Surrogate-model predictions

| crystal | space group | case | theory | remark | result |
|---|---|---|---|---|---|
| quartz-type GeO2 | - | complex of a Ti_Ge substitution and the Ge vacancy | surrogate HSE06 | shallow levels aren't counted | -2/-4 level relative to the VBM 4.72 eV |
| 2H-WSe2 | P63/mmc | substitutional Ca on the W sublattice beside a C_W substitution | ML-HSE06 | - | pair binding energy (C_W(0) + Ca_W(-1) → C_W–Ca_W(-1)) 1.37 eV |
| bixbyite In2O3 | - | +1 state of interstitially diffusing Pd | estimated r2SCAN | - | kinetic barrier to long-range diffusion 0.54 eV |
| hafnon, HfSiO4 | - | potassium replacing a silicon atom paired with substitutional tin on the hafnium sublattice | ML-predicted HSE06 | shallow levels aren't counted | thermodynamic -1/-2 level above the valence band 2.63 eV |
| wurtzite ZnO | - | Mg on the Zn sublattice as a nearest neighbour of the N_O substitutional defect | ML-estimated HSE06 | - | complex binding energy for total charge -1 -0.16 eV |
| wurtzite GaN | - | complex of germanium replacing a gallium atom and an iron atom at an interstitial site | surrogate HSE06 | - | binding energy (Fermi level at the conduction band's bottom) 0.02 eV |
| wurtzite AlN | P63mc | In substituting for Al directly beside the La_Al substitutional defect | ML-estimated HSE06 | - | neutral-state association energy -0.07 eV |
| 4H-SiC | - | nearest-neighbor pair of a Bi_Si substitution and Bi in place of one C atom | estimated HSE06 | shallow levels aren't counted | transition level below conduction band (0/-1) 0.24 eV |
| α-quartz SiO2 | - | Cr_i defect immediately neighbouring S occupying one O site | ML-predicted HSE06 | shallow levels aren't counted | +2/+1 ionization level above the VBM 2.58 eV |
| monoclinic HfO2 | - | Mn_Hf substitution paired with N on the O site | surrogate HSE06 | shallow levels aren't counted | ε(0/-1) above the valence band maximum 2.25 eV |
| zinc-blende GaAs | - | first-neighbour pair formed by Mg substituting for Ga and an interstitial Co atom | surrogate HSE06 | - | complex binding energy for total charge 0 0.47 eV |
| cubic CdTe | - | first-neighbour pair formed by Na occupying one Cd site and substitutional Mg on the Cd site | ML-predicted HSE06 | - | binding energy (positive if they attract) (Mg_Cd(0) + Na_Cd(-1) → Mg_Cd–Na_Cd(-1)) 0.03 eV |